Estimates, from a fitted model

For each compound: ML-estimated thermal conductivity k [W/(m K)]; ML-estimated highest phonon frequency [wavenumbers]; ML-estimated average volume per atom [Å³/atom]; ML-estimated Debye temperature Θ_D [kelvin]; ML-estimated bulk modulus [GPa]
As2Ca2S6 = 1.35 430 23.0 277 37
NbCoSn0.85Ge0.15 = 8.1 280 17.09 396 150
NbO6RhSr2 = 3.27 820 12.50 449 170
As3InSr3 = 1.21 210 29.2 239 43
Cd0.92Zn0.08Te = 2.84 170 32.9 164 42
Hf3Na10O15S4 = 1.42 970 13.79 385 55
BaSb2Zn = 1.32 170 30.2 222 42
Cd16Ge3NiSn6Sr = 11.2 190 23.1 183 57
Ba0.1Sr0.9F2 = 4.21 320 16.62 363 68
RbNa2I3 = 0.93 140 39.0 137 14
Sr0.24Ca0.76F2 = 4.20 370 14.10 462 78
Er2Yb1.9Eu0.1Lu2Si6O21 = 4.24 1100 12.65 474 150
MgP2Sn = 7.8 370 24.7 346 63
Cd0.71Sr0.29F2 = 1.82 370 14.09 318 80
Lu2NiS4 (Fd-3m, cubic) = 1.89 360 20.4 258 76
GdTe2Tl = 0.86 140 34.1 153 32